Rough figures, taken from calculations and perturbed at random

{"formula": "monoclinic HfO2", "case": "complex of a Ba atom occupying a Hf site and Si on the Hf site", "xc": "approximate HSE06", "remark": "the host may rearrange around Ba_Hf–Si_Hf(0); the host may rearrange around Ba_Hf(0)", "charge-neutral pair binding energy [eV]": 2.19}
{"formula": "hafnon, HfSiO4", "case": "B_Si substitutional defect paired with substitutional Si on the Hf site at nearest-neighbour distance", "xc": "approximate HSE06", "remark": "the host may rearrange around B_Si–Si_Hf(+2); the host may rearrange around Si_Hf(+2)", "binding energy with the Fermi level at the valence band's top [eV]": 0.47}
{"formula": "zinc-blende GaAs", "case": "1NN complex of the B-on-Ga substitution with one Li atom in an interstitial position", "xc": "approximate HSE06", "binding energy (positive if they attract) (B_Ga(0) + Li_i(+1) → B_Ga–Li_i(+1)) [eV]": 0.1}
{"formula": "zinc-blende SiGe", "sg": "F-43m", "case": "P on Ge's site next to interstitial O, an ordered alloy", "xc": "approximate HSE06", "fixed-charge binding energy (q = +1) [eV]": 0.35}
{"formula": "rhombohedral LaAlO3", "case": "nearest-neighbour pair of the Mg_Al substitutional defect and the Ca-on-La substitution", "xc": "approximate HSE06", "binding energy associated with Ca_La(-1) + Mg_Al(-1) → Ca_La–Mg_Al(-2) [eV]": -0.22}
{"formula": "wurtzite GaN", "case": "Ca occupying one Ga site adjacent to S substituting for N", "xc": "approximate HSE06", "binding energy (positive if they attract) (Ca_Ga(0) + S_N(+1) → Ca_Ga–S_N(+1)) [eV]": 0.15}
{"formula": "Si-I", "case": "1NN complex of substitutional Bi on the Si site with a single O interstitial", "xc": "approximate HSE06", "binding energy (positive if they attract) (Fermi level at the conduction band's bottom) [eV]": -0.06}
{"formula": "wurtzite ZnO", "case": "complex of substitutional Ag on the Zn sublattice and a Cl atom occupying an O site", "xc": "approximate HSE06", "E_B (neutral) [eV]": 1.56}
{"formula": "beta-Ga2O3", "case": "Zr_Ga-O_i pair", "xc": "approximate HSE06", "energy lowering upon pairing, Zr_Ga(+1) + O_i(-2) → Zr_Ga–O_i(-1) [eV]": 2.13}
{"formula": "HfZrO4", "sg": "Pc", "case": "tantalum replacing a hafnium atom next to an extra, interstitial hydrogen atom, an ordered alloy", "xc": "approximate HSE06", "remark": "some electrons of Ta_Hf–H_i(-5) may be the host's own; Ta_Hf–H_i(-5) may not be converged; some electrons of Ta_Hf(-4) may be the host's own", "energy lowering upon pairing, Ta_Hf(-4) + H_i(-1) → Ta_Hf–H_i(-5) [eV]": 0.44}
{"formula": "wurtzite AlN", "case": "N vacancy and C occupying one N site on neighbouring sites", "xc": "approximate HSE06", "energy lowering upon pairing, C_N(0) + v_N(+2) → C_N–v_N(+2) [eV]": 0.92}
{"formula": "4H-SiC", "sg": "P63mc", "case": "Cl on C's site next to vanadium (V, which isn't a vacancy) on Si's site", "xc": "approximate HSE06 hybrid DFT", "complex binding energy (Cl(C)^+3 + vanadium(Si)^0 ⇌ (Cl(C)–vanadium(Si))^+3, energy cost of separating the pair) [eV]": 1}
{"formula": "α-quartz SiO2", "case": "nearest-neighbor pair of a missing Si atom and S on the O site", "xc": "approximate HSE06", "binding energy associated with S_O(0) + v_Si(0) → S_O–v_Si(0) [eV]": 6.41}
{"formula": "α-Al2O3", "sg": "R-3c", "case": "Hf on Al's site next to interstitial O", "xc": "approximate HSE06", "energy gain upon Hf_Al(+1) + O_i(-2) → Hf_Al–O_i(-1) [eV]": 2.55}
{"formula": "c-In2O3", "case": "substitutional Ge on the In sublattice paired with N in place of one O atom", "xc": "approximate HSE06", "E_B (neutral) [eV]": 1.31}
{"formula": "bulk 2H-MoS2", "case": "Cl on S's site next to Cl on S's site", "xc": "approximate HSE06", "remark": "Cl_S–Cl_S(+2) has its parts in two layers", "binding energy (positive if they attract) (Fermi level at the valence band's top) [eV]": -0.03}
{"formula": "diamond (C)", "case": "Al_C-As_C complex", "xc": "approximate HSE06", "neutral complex dissociation energy [eV]": 4.19}
{"formula": "monoclinic ZrO2", "case": "Al on Zr's site next to N on O's site", "xc": "approximate HSE06", "remark": "Al_Zr–N_O(+4) has rearranged away from the named sites", "binding energy of the +4 complex [eV]": 2.57}
{"formula": "A-La2O3", "case": "Ge_La substitutional defect and F on the O sublattice side by side", "xc": "approximate HSE06", "binding energy associated with F_O(+1) + Ge_La(+1) → F_O–Ge_La(+2) [eV]": 0.23}
{"formula": "sinoite (Si2N2O)", "case": "C occupying one N site as a nearest neighbour of the B_Si substitutional defect", "xc": "approximate HSE06", "remark": "B_Si–C_N can rearrange into a lower defect", "binding energy (attraction positive) for B_Si(0) + C_N(0) → B_Si–C_N(0) [eV]": 0.57}